Estimated by a model fitted to DFT

ML-estimated r²SCAN+rVV10 run on LaZn5(11-21) [P6/mmm] covered by Sn(100) [I41/amd] finished: work of separation = 1.8 J/m²
ML-estimated r²SCAN+rVV10 run on Co2MnSi(110) [Fm-3m] covered by YPt3(100) [Pm-3m] finished: work of separation = 4 J/m²
ML-estimated r²SCAN+rVV10 run on Ca2V2O7(001) [P-1] covered by Fe3C(010) [Pnma] (remark: this method failed a lab check: work of separation) finished: work of separation = 1.9 J/m²
ML-estimated r²SCAN+rVV10 run on Li3Sb(110) [Fm-3m] covered by BiFeO3(11-20) [R3c] finished: work of separation = 1.8 J/m²
ML-estimated r²SCAN+rVV10 run on TaN(10-11) [P-62m] covered by Nb(111) [Im-3m] finished: work of separation = 3.8 J/m²
ML-estimated r²SCAN+rVV10 run on P6/mmm SrPd5(10-10) on Fm-3m TaC(100) finished: work of separation = 2.6 J/m²
ML-estimated r²SCAN+rVV10 run on Os(0001) on a V2C(110) substrate (remark: this method has passed no lab check, and failed one on pairs that react) finished: work of separation = 5.3 J/m²
ML-estimated r²SCAN+rVV10 run on SrMg2As2(0001) [P-3m1] covered by AgCl(110) [Fm-3m] finished: work of separation = 1.2 J/m²
ML-estimated r²SCAN+rVV10 run on HfW2(111) [Fd-3m] covered by V3S(101) [I-42m] finished: work of separation = 4.7 J/m²
ML-estimated r²SCAN+rVV10 run on Ga2Se3(010) [Cc] covered by Hf5Ge3(10-10) [P63/mcm] (remark: this method failed a lab check: work of separation) finished: work of separation = 2.4 J/m²
ML-estimated r²SCAN+rVV10 run on P4/mmm FeNi(001) on P4/nmm Ba2OTe(001) (remark: this method failed a lab check: work of separation) finished: work of separation = 0.6 J/m²
ML-estimated r²SCAN+rVV10 run on P63/mmc Co(0001) on Cmcm TiSi2(010) finished: work of separation = 4.5 J/m²
ML-estimated r²SCAN+rVV10 run on Co(0001) on a B-terminated YB2(0001) substrate (remark: this method has passed no lab check, and failed one on pairs that react) finished: work of separation = 5.6 J/m²
ML-estimated r²SCAN+rVV10 run on Ibam Ti6Ge5(010) on F-43m HfPdSn(110) (remark: this method failed a lab check: work of separation) finished: work of separation = 2.7 J/m²